According to ML-r2SCAN+rVV10, a neutral In vacancy in InGaSb2 (P212121) (In-rich) has an E_form of 2.27 eV. At the ML-r²SCAN level, CaCoSc₄ (Pmma, No. 51) (remark: without LO-TO splitting) shows a highest optical phonon frequency at Γ of 263 cm-1. According to ML-r²SCAN, Te6H2S3O7 (P312) has an effective mass (holes) of 1.97 m₀. At the ML-r²SCAN level, non-crystalline Si₁₇.₈Al₁₁.₁B₆.₇Na₁.₅O₆₃ (remark: a learned potential made the glass) shows a DC dielectric constant of 4.77. According to ML-r2SCAN+rVV10, ZrTe₂/ML WSi₂N₄ has an unrelaxed work of adhesion of 0.27 J m⁻². At the ML-r2SCAN+rVV10 with HSE06 band edges level, Au(110)/ML GeSe (remark: this method failed a lab check) shows a φBn of 0.95 eV. According to ML-r2SCAN+D3, amorphous Ga18Te82 (remark: a learned potential made the glass) has an estimated electronic band gap ignoring tail states of 0.91 eV. At the ML model of a dielectric-dependent hybrid + SOC level, a LaInO₃/SrTiO₃ heterostructure, (001) orientation, at the in-plane lattice constant of BaHf₀.₂₅Ti₀.₇₅O₃ (remark: this method failed a lab check) shows a CBO (SrTiO₃ − LaInO₃) of -1.40 eV.